Within ML-HSE06+SOC, the Cd₀.₆₈₇₅Zn₀.₃₁₂₅Se/InP heterojunction on a (001) In₀.₆₈₇₅Ga₀.₃₁₂₅As substrate (remark: this method failed a lab check) is found to have a hole barrier from the first layer into the second of -0.38 eV.

Within ML-HSE06+SOC, the Ge/In₀.₃₁₂₅Al₀.₆₈₇₅As₀.₈₇₅Sb₀.₁₂₅ heterojunction on a (001) InAs substrate (remark: this method failed a lab check) is found to have a hole barrier from the first layer into the second of 0.80 eV.

Within ML-HSE06+SOC, the Ga₀.₁₈₇₅Al₀.₈₁₂₅As/AlAs heterojunction on a (110) GaAs substrate (remark: this method failed a lab check) is found to have a hole barrier from the first layer into the second of 0.11 eV.

the AlP₀.₃₁₂₅As₀.₆₈₇₅/Ga₀.₈₁₂₅Al₀.₁₈₇₅As heterojunction on a (001) GaP substrate was studied in ML-HSE06+SOC (remark: this method failed a lab check), where its hole barrier from the first layer into the second equals -0.68 eV.

the Ga₀.₈₁₂₅Al₀.₁₈₇₅N/Ga₀.₈₁₂₅In₀.₁₈₇₅N heterojunction on a (0001) GaN substrate was studied in ML-HSE06+SOC (remark: this method failed a lab check), where its hole barrier from the first layer into the second equals -0.37 eV.

Within ML-HSE06+SOC, the Mg₀.₂₅Cd₀.₇₅Te/MgTe heterojunction on a (001) InSb substrate (remark: this method failed a lab check) is found to have a hole barrier from the first layer into the second of 0.50 eV.

the ZnTe₀.₆₈₇₅S₀.₃₁₂₅/In₀.₅Al₀.₃₁₂₅Ga₀.₁₈₇₅P heterojunction on a (001) GaAs substrate was studied in ML-HSE06+SOC (remark: this method failed a lab check), where its hole barrier from the first layer into the second equals 0.63 eV.

In0.125Ga0.875N/Al0.75Ga0.25N on GaN(10−10) was studied in ML-HSE06+SOC (remark: this method failed a lab check), where its hole barrier from the first layer into the second equals 0.56 eV.

Within ML-HSE06+SOC, the Ge₀.₇₁₈₇₅Si₀.₂₈₁₂₅/Hg₀.₀₆₂₅Zn₀.₉₃₇₅S₀.₆₂₅Se₀.₂₅Te₀.₁₂₅ heterojunction on a (110) Ge substrate (remark: this method failed a lab check) is found to have a hole barrier from the first layer into the second of 1.27 eV.

In0.375Ga0.625As0.5625Sb0.4375/InAs on GaSb(001) was studied in ML-HSE06+SOC (remark: this method failed a lab check), where its hole barrier from the first layer into the second equals 0.37 eV.

the Ge₀.₁₂₅Si₀.₈₇₅/Ge₀.₈₁₂₅Si₀.₁₈₇₅ heterojunction on a (001) Si₀.₇₅Ge₀.₂₅ substrate was studied in ML-HSE06+SOC (remark: this method failed a lab check), where its hole barrier from the first layer into the second equals -0.67 eV.

Within ML-HSE06+SOC, the Al₀.₉₃₇₅In₀.₀₆₂₅As/Al₀.₃₁₂₅In₀.₆₈₇₅As heterojunction on a (001) Zn₀.₅₆₂₅Cd₀.₄₃₇₅Se₀.₇₅Te₀.₂₅ substrate (remark: this method failed a lab check) is found to have a hole barrier from the first layer into the second of -0.18 eV.